Machine-learning estimates, not calculations

{"compound": "LaZn5(0001)/TbMg(100) junction", "method": "estimated r2SCAN+rVV10", "work of separation [J/m^2]": 2.6}
{"compound": "R-3m Ge4As2Te7(0001) on Fm-3m SrO(100)", "method": "estimated r2SCAN+rVV10", "work of separation [J/m^2]": 0.4}
{"compound": "Pd16S7(110)/CdTe(110) junction", "method": "estimated r2SCAN+rVV10", "remark": "this method failed a lab check: work of separation", "work of separation [J/m^2]": 1.5}
{"compound": "Nb5B6(010)/LaNi2(100) junction", "method": "estimated r2SCAN+rVV10", "work of separation [J/m^2]": 3.6}
{"compound": "IrO2(101)/Ti3AlN(110) junction", "method": "estimated r2SCAN+rVV10", "work of separation [J/m^2]": 6}
{"compound": "TaTe2(20-1)/YH2(111) junction", "method": "estimated r2SCAN+rVV10", "work of separation [J/m^2]": 1.3}
{"compound": "Na2PtO2(011)/Ag4SiO4(110) junction", "method": "estimated r2SCAN+rVV10", "work of separation [J/m^2]": 1.5}
{"compound": "TiCoSb(100)/Ba2SnO4(001) junction", "method": "estimated r2SCAN+rVV10", "work of separation [J/m^2]": 1.3}
{"compound": "Fm-3m YP(100) on P63/mmc Zn(0001)", "method": "estimated r2SCAN+rVV10", "work of separation [J/m^2]": 1.1}
{"compound": "I4/mcm Mo2B(211) on Cmcm LaRh(001)", "method": "estimated r2SCAN+rVV10", "work of separation [J/m^2]": 3}
{"compound": "Cu2ZnSnS4(001)/BaO(100) junction", "method": "estimated r2SCAN+rVV10", "work of separation [J/m^2]": 1.2}
{"compound": "CuSe2(010)/triclinic HfZrO4(001) [baddeleyite (001)] junction", "method": "estimated r2SCAN+rVV10", "remark": "this method failed a lab check: work of separation", "work of separation [J/m^2]": 0.5}
{"compound": "YGa2(10-11)/TiO2(112) (I41/amd) junction", "method": "estimated r2SCAN+rVV10", "remark": "this method failed a lab check: work of separation", "work of separation [J/m^2]": 1.1}
{"compound": "Pd4Se(100)/ErMg(110) junction", "method": "estimated r2SCAN+rVV10", "work of separation [J/m^2]": 4.2}
{"compound": "Rb2PtC2(10-10)/MgIn2S4(100) junction", "method": "estimated r2SCAN+rVV10", "work of separation [J/m^2]": 0.5}
{"compound": "Pa-3 PdSb2(111) on P212121 BeO2H2(101)", "method": "estimated r2SCAN+rVV10", "remark": "this method failed a lab check: work of separation", "work of separation [J/m^2]": 0.6}
{"compound": "NbGa3(101)/CaTi2O4(001) junction", "method": "estimated r2SCAN+rVV10", "work of separation [J/m^2]": 1.5}
{"compound": "rhombohedral LaAlO3(10-14)/HfPdSn(110) junction", "method": "estimated r2SCAN+rVV10", "work of separation [J/m^2]": 1.9}
{"compound": "Pm-3n Nb3Ge(111) on I4/mcm Mo2B(101)", "method": "estimated r2SCAN+rVV10", "work of separation [J/m^2]": 4.8}
{"compound": "Sb2Te3(0001)/hexagonal CdSe(0001)B junction", "method": "estimated r2SCAN+rVV10", "work of separation [J/m^2]": 0.4}
{"compound": "LaRh2(110)/TiGa3(112) junction", "method": "estimated r2SCAN+rVV10", "work of separation [J/m^2]": 3.2}
{"compound": "Y2C(0001)/NbRh3(110) junction", "method": "estimated r2SCAN+rVV10", "work of separation [J/m^2]": 3.7}
{"compound": "Co2FeAl(111)/CaAg(010) junction", "method": "estimated r2SCAN+rVV10", "work of separation [J/m^2]": 2.3}
{"compound": "NbAs(001)/Sc3InN(100) junction", "method": "estimated r2SCAN+rVV10", "work of separation [J/m^2]": 2.6}